Estimates from a network trained on simulations for real and hypothetical materials (not first-principles results).

Formula	Space group	System	Method	Remark	Result
niobium gallium oxide NbGaO4	I4_1/amd, No. 141	(112) facet, from the bulk band edges	ML-HSE	-	ionization potential 8.71 eV
BiB4N4	R-3m, No. 166	-	ML-r2SCAN+rVV10	-	bulk modulus 111 GPa
glassy Sn–Ga–Te (62 at.% Sn, 6 at.% Ga and 32 at.% Te)	-	-	ML-r²SCAN	a learned potential made the glass	static relative permittivity 34.9
monolayer Bi2Te3 on NiAl(110)	-	-	ML-r2SCAN+rVV10 with HSE06 band edges	this method failed a lab check	Schottky barrier Φ_n -0.73 eV
lithium cobalt tungsten fluoride Li4Co7WF24	Pm, No. 6	-	ML-r2SCAN+U	-	effective hole mass 22.5 m₀
UMoBaO5F2	P2_1/c, No. 14	point defect Pt_Ba	ML-HSE	further charges may be stable	transition level ε(+1/0) measured from the VBM 0.60 eV
Pt(001) on PbF2(111) (fluorite structure)	-	-	ML-r2SCAN+rVV10 with HSE06 band edges	-	Schottky barrier Φ_n 3.21 eV
strontium lead iridium oxide Sr2PbIrO6	I4/m, No. 87	point defect V_Sr⁰, in the strontium-rich limit	ML-r²SCAN	-	E_f 6.79 eV
MgPbGeCl6	P-31c, No. 163	-	ML-r2SCAN+rVV10	-	average LTC at 300 K excluding isotope scattering, from r2SCAN Boltzmann transport calculations 0.83 W/mK
SrCo5Bi2 intermetallic	Immm, No. 71	-	ML-r²SCAN	-	bulk modulus 67 GPa
amorphous Ge53Ta47	-	-	ML-r²SCAN	a learned potential made the glass	static relative permittivity 19.2
Cu2SiGe3	Cmc2_1, No. 36	Cu vacancy diffusion, ion charge: 1, path: the easiest	ML-r2SCAN on a learned potential's paths	-	migration energy ΔE_m 0.71 eV
ZnRaPF	P4/nmm, No. 129	point defect V_P⁰, in the phosphorus-rich limit	ML-r²SCAN	-	E_f 2.71 eV
NaCuBeGeS4	I-4	(100) surface	ML-r²SCAN	-	ionization potential 5.54 eV
copper tin tantalum telluride Cu2SnTaTe5	P4/mmm, No. 123	-	ML-r2SCAN+rVV10	-	shear modulus 19.2 GPa
ThPdAl2 intermetallic	Cmcm, No. 63	(011) facet	ML-r²SCAN	-	electron work function 3.61 eV
indium vanadium oxide InVO4	P2/c, No. 13	point defect H_i, in the growth regime where the defect forms most readily	ML-r2SCAN with HSE06 band edges	further charges may be stable	defect formation energy with E_F halfway between the VBM and CBM -0.49 eV
Y2LaRb3Te2S4	P-1, No. 2	point defect V_Rb	ML-r2SCAN+rVV10 with HSE06 band edges	further charges may be stable	transition level ε(0/-1) measured from the VBM 0.22 eV
Fm-3m PbS(100) on Fm-3m RbF(100)	-	-	ML-r2SCAN+rVV10	this method failed a lab check	work of separation W_sep 0.35 J m⁻²
Mn2Fe3Ca4 intermetallic	I4/mmm, No. 139	-	ML-r2SCAN, quasi-harmonic to first order	-	average linear CTE at 300 K (r2SCAN) 16.3 ×10⁻⁶ K⁻¹
amorphous Zr61Ni39 oxynitride with 20% N	-	-	ML-r2SCAN+rVV10	a learned potential made the glass	formation energy relative to the pure elements -2.67 eV atom⁻¹
Cs4HBrCl2	P2/m, No. 10	-	ML-r2SCAN and r2SCAN+rVV10	-	ε_s 5.59
Sc3GeTe12Se2	I4/mmm, No. 139	-	ML-r²SCAN	-	ΔE_f -0.62 eV atom⁻¹
tetragonal MoO2(101) on top of enargite Cu3AsS4(110)	-	-	ML-r2SCAN+rVV10	this method failed a lab check	work of separation W_sep 1.15 J m⁻²
PdAuB	Cmcm	(010) surface	ML-RPBE	-	RPBE adsorption energy of H 0.15 eV
Ca2NF	Fd-3m, No. 227	-	ML-r²SCAN	-	high-frequency dielectric constant ε_∞ 4.00
monolayer InSe on TaC(100)	-	-	ML-r2SCAN+rVV10 with HSE06 band edges	this method failed a lab check	Schottky barrier Φ_n -0.01 eV
LiNaB2C2	P6_3/mmc, No. 194	-	ML-r2SCAN, quasi-harmonic to first order	-	average linear CTE at 300 K (r2SCAN) 9.1 ×10⁻⁶ K⁻¹
Pd5Au2 intermetallic	C2/c, No. 15	(112) facet	ML-r²SCAN	-	electron work function 5.28 eV
Tb4Gd2Ge3I6	Fmmm	-	ML-r2SCAN+rVV10	-	bulk modulus 28.0 GPa
amorphous Sn84In16 oxide	-	-	ML-r2SCAN+rVV10	a learned potential made the glass	density (d) 6.63 g/cm3
rhombohedral MgCN2(01-12)/zircon-type GdVO4(110) interface	-	-	ML-r2SCAN+rVV10 with HSE06 band edges	4f levels left out	VBO (MgCN2 relative to GdVO4) 2.14 eV